C8H18Br4Si2 (space group P-1); ML-r²SCAN+rVV10; distance to the next conduction band 0.28 eV
InTlF6 (space group Pmn21); ML-DFT (r2SCAN); distance to the next conduction band 2.69 eV
Na2GeO3 (space group Pnma); ML-DFT (r2SCAN); distance to the next conduction band 1.36 eV
AuF3 (space group Cmcm); ML-r²SCAN+rVV10; distance to the next conduction band 0.14 eV
Sn2K2Se4IF9 (space group P21/c); ML-r²SCAN+rVV10; distance to the next conduction band 0.07 eV
KAu2AsS4 (space group I222); ML-r²SCAN+rVV10; distance to the next conduction band 1.54 eV
H17C10SeN3O4 (space group P-1); ML-r²SCAN+rVV10; distance to the next conduction band 0.14 eV
C12H12N2Bi2 (space group P-1); ML-r²SCAN+rVV10; distance to the next conduction band 0.17 eV
Y2PdO7C (space group P-1); ML-DFT (r2SCAN); distance to the next conduction band 0.43 eV
Na3La3WO9 (space group I41/amd); ML-DFT (r2SCAN); distance to the next conduction band 0.04 eV
HfHgNa2Te4 (space group I-42m); ML-r²SCAN+rVV10; distance to the next conduction band 0.55 eV
Ho6Sn8OBr32 (space group R-3); ML-DFT (r2SCAN); distance to the next conduction band 0.01 eV
Mg2Na2Si4O11 (space group P-1); ML-DFT (r2SCAN); distance to the next conduction band 1.85 eV
Ba2N2S5 (space group P-1); ML-r²SCAN+rVV10; distance to the next conduction band 0.32 eV
MgRb3B5O10 (space group P21/c); ML-DFT (r2SCAN); distance to the next conduction band 0.67 eV
C8H6F3PO (space group P-1); ML-r²SCAN+rVV10; distance to the next conduction band 0.06 eV